| Formula | Symmetry | Case | Method | Remark | Result |
|---|---|---|---|---|---|
| amorphous Sm0.8Sc0.2O1.5/GaN interface | - | - | ML-r2SCAN with hybrid band edges | a learned potential made the glass; this method failed a lab check; 4f levels left out | electron barrier height 1.33 eV |
| Hf23.8Al13.4O52.7N10 glass | - | - | ML-r2SCAN+rVV10 | a learned potential made the glass | E_form -3.21 eV per atom |
| BiSe2(100) with an Ag(100) overlayer | - | - | ML-r2SCAN+rVV10 with HSE06 band edges | this method failed a lab check | n-type SBH 0.35 eV |
| amorphous Al53Zn20Hf16Zr11 oxide | - | - | ML-r2SCAN+rVV10 | a learned potential made the glass | Young's modulus (Y) 138 GPa |
| amorphous Zn52Ga27N13Sn8 oxide | - | - | ML-DFT (r2SCAN) | a learned potential made the glass | DC dielectric constant 12.6 |
| Te15.3Nb8.9Ge7.6O68.2 glass | - | - | ML-DFT (r2SCAN) | a learned potential made the glass | DC dielectric constant 18.7 |
| Al4 F24 K1 Na11 | R3 | F diffusion via vacancies, ion charge: -1, path: the easiest | ML-HSE06 on a learned potential's paths | - | Em 0.36 eV |
| Ag2 Hg1 Se3 Te1 V1 | P-1 | neutral Vac_Se center, Se-rich conditions | ML-r2SCAN+rVV10 | - | ΔEf 1.60 eV |
| WGe2 deposited on Cd2SeTe(001) | - | - | ML-DFT (r2SCAN) | - | specific interfacial energy 1.33 J/m^2 |
| Mg2 Pa1 Te8 V3 | R-3m | - | ML-DFT (r2SCAN) | - | mh 3.00 mₑ |
| amorphous Si75Al25 oxide | - | - | ML-hybrid DFT (HSE06) | a learned potential made the glass | predicted gap with tail states 6.03 eV |
| CaAuV(PO4)3 | R3c | - | ML-hybrid DFT (HSE06) | - | predicted energy gap 1.95 eV |
| Al1 Fe1 Te2 | I-42d | neutral V_Te center, Te-rich conditions | ML-DFT (r2SCAN) | - | ΔEf 3.25 eV |
| Sn(H2VO4)(VO4)·2H2O | P2_1 | - | ML-r2SCAN+rVV10 | without LO-TO splitting | maximum zone-center phonon frequency (no LO-TO splitting) 3720 cm⁻¹ |
| Cu1 N3 Sc4 | P6_3/mmc | (10-10)-oriented surface | an ML model of the study of adsorption in HSE06+D4 (starting from r2SCAN's structures) | - | H* adsorption energy ΔE_ads (hybrid DFT, HSE06+D4) -1.03 eV |
| arsenic-antimony-sulfur glass (7 at.% As, 24 at.% Sb and 69 at.% S) | - | - | ML-r2SCAN+D3 | a learned potential made the glass | E_form -0.09 eV per atom |